Cr1 Np1 Rh1 S7 Zr1 (space group Cm) was studied in ML-hybrid DFT (HSE06), where its estimated E$_{gap}$ equals 0.9 eV.